Surrogate-model predictions

| formula | method | remark | work of separation [J/m²] |
|---|---|---|---|
| tetragonal Ta2B (211)/hexagonal NbAu2 (10-11) junction | ML-predicted r2SCAN+rVV10 | - | 4.22 |
| β′-TaRu (110)/rhombohedral RbLuO2 (10-14) junction | ML-predicted r2SCAN+rVV10 | this method failed a lab check: work of separation | 1.52 |
| Pm-3m BaSnO3(110) on Pnma LaYO3(001) | ML-predicted r2SCAN+rVV10 | - | 2.86 |
| monoclinic BiVO4 (010)/cubic C (100) junction | ML-predicted r2SCAN+rVV10 | - | 1.43 |
| tetragonal Sr4As2O (001)/rhombohedral NaLuS2 (10-14) junction | ML-predicted r2SCAN+rVV10 | - | 0.63 |
| trigonal TiTe2 (0001)/hexagonal Si3N4 (0001) junction | ML-predicted r2SCAN+rVV10 | this method failed a lab check: work of separation | 0.49 |
| bcc W (110)/cubic ZnSe (110) junction | ML-predicted r2SCAN+rVV10 | this method failed a lab check: work of separation | 2.14 |
| trigonal MgI2 (0001)/rhombohedral SrZrN2 (10-14) junction | ML-predicted r2SCAN+rVV10 | - | 0.33 |